Surrogate-model predictions

When a film of Cu(111) (Fm-3m) on Bi2O2Te(112) (I4/mmm) is calculated with ML-estimated r2SCAN+rVV10 (remark: this method failed a lab check: work of separation), the separation work is 1.3 J m-2.
When P4/mmm BaNb4O6(001) on I4/mmm Sr4As2O(001) is calculated with ML-estimated r2SCAN+rVV10 (remark: this method failed a lab check: work of separation), the separation work is 1.6 J m-2.